# Surrogate-model predictions for known or invented materials (not calculations)

Within ML-r2SCAN shifted to the HSE06 gap + SOC, Ag₄BiSe₈Y₃ (R3̄m) is found to have a refractive index at 589 nm of 4.16.

Within ML-r2SCAN shifted to the HSE06 gap, CeUO5 (C2/c) is found to have a refractive index at 589 nm of 2.27.

Within ML-r2SCAN+U shifted to the HSE06 gap, NiSeO4 (P2/c) is found to have a refractive index at 589 nm of 2.11.

Ag₃O₄Sb (P4₁22) was studied in ML-r2SCAN shifted to the HSE06 gap, where its refractive index at 589 nm equals 2.49.

Within ML-r2SCAN+rVV10 shifted to the HSE06 gap, Cu₂K₂NpSe₄ (C2/m) is found to have a refractive index at 589 nm of 2.87.

Within ML-r2SCAN+rVV10 shifted to the HSE06 gap, C₅H₂RhN₅ (Pna2₁) is found to have a refractive index at 589 nm of 1.99.

Within ML-r2SCAN+rVV10 shifted to the HSE06 gap, C₄H₂ClIN₂ (P1̄) is found to have a refractive index at 589 nm of 1.95.

BiMo₃O₁₄V (Cm) was studied in ML-r2SCAN+U+rVV10 shifted to the HSE06 gap, where its refractive index at 589 nm equals 2.33.

Within ML-r2SCAN shifted to the HSE06 gap, Br₃H₂KO₉ (Pm) is found to have a refractive index at 589 nm of 1.76.

BiNbO₆Ti (P4₂nm) was studied in ML-r2SCAN+U shifted to the HSE06 gap, where its refractive index at 589 nm equals 2.56.

Within ML-r2SCAN+rVV10 shifted to the HSE06 gap, Ag₂S₆Y₂Zr (C2/m) is found to have a refractive index at 589 nm of 2.85.

Within ML-r2SCAN shifted to the HSE06 gap, As₄BeGe₂Mg (I4̄2m) is found to have a refractive index at 589 nm of 3.59.

Within ML-r2SCAN+rVV10 shifted to the HSE06 gap, Cs₂SeTe₂Ti (P1̄) is found to have a refractive index at 589 nm of 2.66.

Within ML-r2SCAN shifted to the HSE06 gap, AlBa₄O₁₂ReW (R3m) is found to have a refractive index at 589 nm of 2.26.

C₁₄H₁₄Cl₂AgN₂O (P2₁) was studied in ML-r2SCAN+rVV10 shifted to the HSE06 gap, where its refractive index at 589 nm equals 1.87.

Ga₂Li₃O₆Tl (Pmc2₁) was studied in ML-r2SCAN+rVV10 shifted to the HSE06 gap, where its refractive index at 589 nm equals 2.00.

Within ML-r2SCAN shifted to the HSE06 gap + SOC, Sc2Pa2TeSN4 (I4mm) is found to have a refractive index at 589 nm of 3.46.

Within ML-r2SCAN shifted to the HSE06 gap, AgF₃Ni (I4/mmm) is found to have a refractive index at 589 nm of 1.69.

Within ML-r2SCAN+rVV10 shifted to the HSE06 gap, Al₈As₁₆Ba₉Sr₃ (P2/m) is found to have a refractive index at 589 nm of 3.44.

Na3Y2BiTe6 (C2/m) was studied in ML-r2SCAN+rVV10 shifted to the HSE06 gap, where its refractive index at 589 nm equals 3.28.

Within ML-r2SCAN+rVV10 shifted to the HSE06 gap, C₁₆H₁₀Ru₂OSe (P1̄) is found to have a refractive index at 589 nm of 2.23.

BaGaO₅P (P3₂21) was studied in ML-r2SCAN shifted to the HSE06 gap, where its refractive index at 589 nm equals 1.67.

Within ML-r2SCAN+U+rVV10 shifted to the HSE06 gap, Br₆CsGeV (P312) is found to have a refractive index at 589 nm of 1.90.

Within ML-r2SCAN shifted to the HSE06 gap, B₂C₂Mg (Pnnm) is found to have a refractive index at 589 nm of 3.00.